Rough figures, taken from calculations and perturbed at random

We ran approximate r2SCAN on Co migration by the vacancy mechanism in Rh (Fm-3m) (fcc, on Rh's site, paired with a vacancy of Rh) and found that its E_mig for 3D diffusion is 1.35 eV. We ran approximate HSE06 on S on O's site next to S on O's site in monoclinic HfO2 (P21/c) (remark: the host may rearrange around S_O–S_O(+8); S_O–S_O(+8) may not be converged; S_O–S_O(+6) may not be converged; the host may rearrange around S_O–S_O(+6); a level of S_O–S_O may be missing) and found that its transition level (8+/6+) above E_v is 0.99 eV. When diffusion of O-site S via O vacancies in β-gallium(III) oxide (No. 12) (doubly positive) is calculated with approximate r2SCAN, the migration barrier E_m in the [0 1 0] direction is 1.72 eV. We ran approximate r2SCAN on Br interstitial migration in tetragonal tin monoxide (No. 129) (singly positive) and found that its migration barrier in the (0 0 1) plane is 1.02 eV. We ran approximate HSE06 on a pair made of C on the O site and Y on the Al site in alpha-aluminum oxide (No. 167) and found that its association energy for C_O³⁺ + Y_Al⁰ -> (C_O–Y_Al)³⁺ (energy cost of separating the pair) is 1.16 eV. When a pair made of Nb on the Zr site and Si on the Zr site in monoclinic zirconium dioxide is calculated with approximate HSE06 (remark: some electrons of Nb_Zr–Si_Zr(-2) may be the host's own), the triple acceptor level (2−/3−) below E_c is -0.17 eV. We ran approximate HSE06 on As on Ga's site next to N on As's site in zinc-blende GaAs (F-43m) (remark: at or just beyond a band edge in HSE06) and found that its donor level (1+/0) above E_v is -0.06 eV. We ran approximate HSE06 on Zn on the Sn site in rutile tin dioxide and found that its donor level (1+/0) above E_v is 0.53 eV. When a pair made of Ga on the In site and a vacant O site in cubic indium(III) oxide is calculated with approximate HSE06, the association energy for E_F at midgap (energy cost of separating the pair) is 0.33 eV. We ran approximate HSE06 on a pair made of Hf on the Y site and the O self-interstitial in cubic yttria (No. 206) and found that its association energy for Hf_Y¹⁺ + Oᵢ¹⁺ -> (Hf_Y–Oᵢ)²⁺ (energy cost of separating the pair) is -0.52 eV. When Na on Zn's site next to a vacancy of O in wurtzite ZnO (P63mc) is calculated with approximate HSE06 (remark: a level of Na_Zn may be missing), the association energy for Na_Zn¹⁻ + Va_O²⁺ -> (Na_Zn–Va_O)¹⁺ (energy cost of separating the pair) is 1.16 eV. We ran approximate HSE06 on Sc on Si's site next to interstitial O in 4H-SiC (P63mc) and found that its association energy for Sc_Si⁰ + Oᵢ¹⁺ -> (Sc_Si–Oᵢ)¹⁺ (energy cost of separating the pair) is 1.31 eV. When B on Mg's site next to Ti on Mg's site in MgO (Fm-3m) is calculated with approximate HSE06 (remark: B_Mg–Ti_Mg(-3) can rearrange into a lower defect; B_Mg–Ti_Mg(-3) has rearranged away from the named sites; the host may rearrange around B_Mg–Ti_Mg(-3); some electrons of B_Mg–Ti_Mg(-3) may be the host's own; B_Mg–Ti_Mg can rearrange into a lower defect; some electrons of B_Mg(-2) may be the host's own), the association energy for B_Mg²⁻ + Ti_Mg⁰ + e⁻ -> (B_Mg–Ti_Mg)³⁻ (energy cost of separating the pair) is 1.64 eV. When In interstitial migration in zincblende zinc selenide (No. 216) (triply positive) is calculated with approximate HSE06, the E_mig for 3D diffusion is 2.22 eV. We ran approximate r2SCAN on Cl migration by the interstitial mechanism in Si (Fd-3m) (diamond-cubic, charge +1) (remark: The program warned of excitonic_instability at the lowest form or on the highest hop, so an electronic state may not be the lowest; At the highest saddle the closed shell isn't the lowest electronic state) and found that its E_mig for 3D diffusion is 2.69 eV. When a pair made of Li on the Zn site and a vacant Ga site in IGZO (No. 10) (ordered alloy) is calculated with approximate HSE06 (remark: the host may rearrange around Li_Zn–v_Ga(-1); Li_Zn–v_Ga can rearrange into a lower defect; the host may rearrange around v_Ga(0); v_Ga can rearrange into a lower defect), the association energy for Li_Zn¹⁻ + Va_Ga⁰ -> (Li_Zn–Va_Ga)¹⁻ (energy cost of separating the pair) is 0.58 eV. We ran approximate HSE06 on Sr on the Hf site in HZO (No. 7) (ordered alloy) and found that its transition level (0/2−) below E_c is 4.81 eV. When a pair made of substitutional N and the vacancy in carbon (No. 227) is calculated with approximate HSE06, the association energy for neutral defects (energy cost of separating the pair) is 5.1 eV. When a pair made of C on the N site and interstitial F in alpha-gallium nitride is calculated with approximate HSE06 (remark: C_N–F_i(+1) can rearrange into a lower defect; the host may rearrange around C_N–F_i(+1); C_N–F_i can rearrange into a lower defect; the host may rearrange around C_N(+3); F_i can rearrange into a lower defect), the association energy for E_F at the VBM (energy cost of separating the pair) is 1.55 eV. When C interstitial migration in fcc platinum (No. 225) is calculated with approximate r2SCAN, the E_mig for 3D diffusion is 1.26 eV. We ran approximate HSE06 on a pair made of a vacant As site and a vacant In site in CuAu-I ordered InGaAs₂ (No. 115) (ordered alloy) (remark: v_In can rearrange into a lower defect) and found that its association energy for E_F at the CBM (energy cost of separating the pair) is 1.33 eV. When a pair made of a vacant O site and a vacant Sc site in cubic scandia is calculated with approximate HSE06 (remark: the host may rearrange around v_O–v_Sc(+2); the host may rearrange around v_Sc(+2); a lower state of v_Sc(+2) may be missing), the association energy for Fermi level at the host's own trapped hole's level (energy cost of separating the pair) is 0.02 eV. We ran approximate HSE06 on a pair made of Y on the La site and a vacant O site in hexagonal lanthana (No. 164) and found that its association energy for Y_La⁰ + Va_O⁰ -> (Y_La–Va_O)⁰ (energy cost of separating the pair) is 0.26 eV. When a pair made of C on the N site and a vacant B site in h-boron nitride (No. 194) is calculated with approximate HSE06 (remark: C_N–v_B(+1) can rearrange into a lower defect; C_N–v_B can rearrange into a lower defect), the transition level (1+/1−) above E_v is 2.53 eV. When Na on Sr's site next to a vacancy of O in tetragonal SrTiO3 (I4/mcm) is calculated with approximate HSE06 (remark: sensitive to the host's soft mode; the perfect host can distort, which the reference lacks), the association energy for E_F at the CBM (energy cost of separating the pair) is -0.02 eV. We ran approximate HSE06 on a pair made of Zr on the Si site and interstitial Na in alpha-quartz silica and found that its association energy for Zr_Si⁰ + Naᵢ¹⁺ -> (Zr_Si–Naᵢ)¹⁺ (energy cost of separating the pair) is 0.62 eV. When a pair made of F on the O site and a vacant Si site in zircon (ZrSiO₄) is calculated with approximate HSE06 (remark: F_O–v_Si(+1) can rearrange into a lower defect; the host may rearrange around F_O–v_Si(+1); F_O–v_Si can rearrange into a lower defect; v_Si(0) can rearrange into a lower defect; the host may rearrange around v_Si(0); v_Si can rearrange into a lower defect), the association energy for E_F at the VBM (energy cost of separating the pair) is 2.28 eV. We ran approximate HSE06 on B on Si's site next to a vacancy of N in β-Si3N4 (P63/m) and found that its transition level (2+/0) above E_v is 1.91 eV. We ran approximate r2SCAN on C interstitial migration in rhombohedral LAO (No. 167) (doubly negative) and found that its E_mig for 3D diffusion is 1.83 eV. We ran approximate HSE06 on a pair made of Be on the Al site and Sc on the Al site in w-aluminum nitride and found that its association energy for neutral defects (energy cost of separating the pair) is 0.05 eV. We ran approximate HSE06 on W migration by the interstitial mechanism in TiO2 (I41/amd) (anatase, charge +6) (remark: In r2SCAN a form with the displaced host atom further from the guest, or the host further rearranged, lies up to 0.5 eV below the lowest compact form) and found that its E_mig for 3D diffusion is 2.5 eV. We ran approximate r2SCAN on B interstitial migration in zircon-type hafnium silicate (No. 141) (triply positive) and found that its migration barrier E_m in the [0 0 1] direction is 0.41 eV.